These calculated values have been blurred a little, so none is exact.

Evaluating the minimum segregation energy for Cd dissolved in Al at 500 K with approximate r2SCAN meta-GGA gives -0.7 eV.
Turning to a germanium-on-silicon substitution (Ge_Si) in α-quartz SiO2 (P3221), the approximate HSE06 hybrid DFT (0/1−) CTL above the VBM amounts to about 7.3 eV.
For reference, the approximate r2SCAN meta-GGA dopant–vacancy binding energy (positive for a bound pair) for diffusion of platinum-site vanadium via platinum vacancies in fcc Pt (remark: In r2SCAN the guest polarises the host, so that the supercell has 14 Bohr magnetons at the lowest form, and 4 at the saddle) is 0.14 eV.
For reference, the approximate r2SCAN meta-GGA migration barrier for 3D diffusion for diffusion of interstitial gold in rhombohedral LiTaO3 (q = +3) is about 2.2 eV.
Applied to a lanthanum–strontium defect pair (La_Hf–Sr_Hf) in ordered Hf0.5Zr0.5O2 (Pc, long-range-ordered alloy) (remark: the host may rearrange around La_Hf–Sr_Hf(+1)), approximate HSE06 hybrid DFT gives the (1+/0) CTL below the CBM as about 5.02 eV.
The entry for a SrSnO3/KTaxNb1−xO3 (x = 0.5) heterostructure, strained to SrSnO3 (001) records the approximate dielectric-dependent hybrid with spin–orbit coupling VBO (first layer − the second layer) as about -0.78 eV.
We consider the PdSe2/MoSe2 vdW heterojunction (remark: this method failed a lab check: barrier for holes), for which the approximate r2SCAN+rVV10 with HSE06 band edges VBO (bottom layer − the top layer) is about 0.2 eV.
Applied to SnSe on SnS (remark: this method failed a lab check: barrier for holes), approximate r2SCAN+rVV10 with HSE06 band edges gives the VBO (bottom layer − the top layer) as -0.26 eV.
Based on approximate r2SCAN (VASP, relaxed), the segregation energy with respect to a bulk site for an amorphous Ti0.50Si0.50 contact on Si (wide sample 10) with Sb in place of the Si atom at site 10 in the film (adjacent to 4 Ti and 3 Si) is estimated at -1.06 eV.
The approximate PBE0 (0/2−) CTL above the VBM for B on Si's site next to interstitial Na in α-quartz SiO2 (P3221) (remark: the host may rearrange around B_Si–Na_i(-2); some electrons of B_Si–Na_i(-2) may be the host's own) is about 8.0 eV.
Estimated migration barrier for 3D diffusion for diffusion of interstitial arsenic in zinc-blende InP (q = +1) (remark: The lowest form's or the saddle's largest moves, in the smaller cell and then in HSE06, add up to over 0.8 Å, so HSE06's value is less sure) (approximate HSE06 hybrid DFT): 0.71 eV.
For a Si1−xGex (x = 0.59375)/Si1−xGex (x = 0.71875) heterostructure, strained to Si0.25Ge0.75 (001), the approximate HSE06 with spin–orbit coupling VBO (first layer − the second layer) is -0.3 eV.
